Values estimated by a neural network for known or invented materials (not calculations):

Formula & Functional & Remark & Valence offset (film less substrate) [eV] \\
\hline
C2/m As2Te3(001) on I4/mmm Ba2SnO4(001) & ML-r2SCAN+rVV10 with HSE06 band edges & - & 2.0 \\
Pnma Ca$_3$AsN(110)/P6$_3$/mmc MoS$_2$(0001) heterojunction & ML-r2SCAN+rVV10 with HSE06 band edges & - & 1.0 \\
Fm-3m TbN(100)/R-3c Ga$_2$O$_3$(0001) heterojunction & ML-r2SCAN+rVV10 with HSE06 band edges & 4f levels left out & 3.5 \\
Ibam SiSe$_2$(100)/Fd-3m Si(100) heterojunction, lattice match 2 & ML-r2SCAN+rVV10 with HSE06 band edges & - & -1.4 \\
R-3 MgTiO3(0001) on P-4m2 AlGaAs2(001) [zincblende (100)] & ML-r2SCAN+rVV10 with HSE06 band edges & - & -3.7 \\
R-3m Ba$_3$As$_2$O$_8$(0001)/F-43m BN(110) heterojunction & ML-r2SCAN+rVV10 with HSE06 band edges & - & 1.8 \\
Cmce Ba$_5$Sb$_4$(100)/Fm-3m CaF$_2$(111) heterojunction & ML-r2SCAN+rVV10 with HSE06 band edges & - & 6.1 \\
R-3m GeSb$_2$Te$_4$(0001)/Cmcm MgTi$_2$O$_5$(110) heterojunction & ML-r2SCAN+rVV10 with HSE06 band edges & - & 2.9 \\
Fm-3m NaCl(100)/F-43m BN(110) heterojunction & ML-r2SCAN+rVV10 with HSE06 band edges & - & 0.1 \\
C2/c Ta$_2$O$_5$(100)/Cmcm MgTi$_2$O$_5$(110) heterojunction & ML-r2SCAN+rVV10 with HSE06 band edges & - & 0.0 \\
I-42d MgSiAs2(101) on R-3m NaFeO2(01-12) & ML-r2SCAN+rVV10 with HSE06 band edges & - & 1.7 \\
Fm-3m LaN(100) on F-43m AlSb(110) & ML-r2SCAN+rVV10 with HSE06 band edges & - & -0.7 \\
Pm-3m SrTiO$_3$(110)/Fm-3m GeTe(100) heterojunction & ML-r2SCAN+rVV10 with HSE06 band edges & - & -3.4 \\
P6$_3$/mmc LiNbO$_2$(0001)/I4/mmm Na$_4$OI$_2$(001) heterojunction & ML-r2SCAN+rVV10 with HSE06 band edges & - & 2.9 \\
Pnma MgB4(100) on F-43m InP(110) & ML-r2SCAN+rVV10 with HSE06 band edges & - & 1.6 \\
Pm-3m KMgF$_3$(100)/P4/nmm LaCuOSe(102) heterojunction & ML-r2SCAN+rVV10 with HSE06 band edges & - & -5.4 \\
Pnma PbBi$_2$S$_4$(001)/Pca2$_1$ PtGeSe(010) heterojunction & ML-r2SCAN+rVV10 with HSE06 band edges & - & -0.6 \\
Pa-3 MgSe$_2$(100)/R-3 La$_4$Ti$_3$O$_{12}$(10-14) heterojunction & ML-r2SCAN+rVV10 with HSE06 band edges & - & 2.1 \\
Pca21 PtGeSe(010) on P4/nmm BiOF(001) & ML-r2SCAN+rVV10 with HSE06 band edges & - & 2.0 \\
Pm-3m SrTiO$_3$(110)/Pnnm RuSb$_2$(010) heterojunction & ML-r2SCAN+rVV10 with HSE06 band edges & - & -2.4 \\
Fm-3m LiI(100)/P6$_3$/mmc BaAgP(10-10) heterojunction, lattice match 2 & ML-r2SCAN+rVV10 with HSE06 band edges & - & -2.9 \\
Pmmm KAuO$_2$(010)/P-3m1 BaMg$_2$Bi$_2$(10-11) heterojunction & ML-r2SCAN+rVV10 with HSE06 band edges & - & -2.3 \\
R-3m RbHoSe$_2$(0001)/R-3c AlF$_3$(0001) heterojunction & ML-r2SCAN+rVV10 with HSE06 band edges & 4f levels left out & 7.0 \\
I4/mmm KrF2(112) on Pnnm Bi2O2S(110) & ML-r2SCAN+rVV10 with HSE06 band edges & - & -2.6 \\
P4/nmm LaOF(100)/Ibam SiSe$_2$(010) heterojunction & ML-r2SCAN+rVV10 with HSE06 band edges & - & 0.3 \\
Fm-3m KF(100) on Fm-3m Cs2PtCl6(110) & ML-r2SCAN+rVV10 with HSE06 band edges & - & -0.3 \\
Fm-3m CaF$_2$(111)/Pa-3 SrN$_2$O$_6$(100) heterojunction & ML-r2SCAN+rVV10 with HSE06 band edges & - & -0.6 \\
P4/nmm CaHBr(001)/Fm-3m CaF$_2$(110) heterojunction & ML-r2SCAN+rVV10 with HSE06 band edges & - & 1.7 \\
C2/m Y$_2$Si$_2$O$_7$(110)/R-3m KLuS$_2$(0001) heterojunction & ML-r2SCAN+rVV10 with HSE06 band edges & - & -4.0 \\
I-42m Ag$_2$BaGeS$_4$(001)/P-4m2 CdZnTe$_2$(001) [zincblende (100)] heterojunction & ML-r2SCAN+rVV10 with HSE06 band edges & - & -0.5 \\
Cmc2$_1$ SrBi$_2$Ta$_2$O$_9$(100)/Pbca ZnAs(100) heterojunction & ML-r2SCAN+rVV10 with HSE06 band edges & - & -3.1 \\
Pmc2$_1$ AlInN$_2$(110) [wurtzite (10-10)]/Fm-3m KI(100) heterojunction & ML-r2SCAN+rVV10 with HSE06 band edges & - & 0.8 \\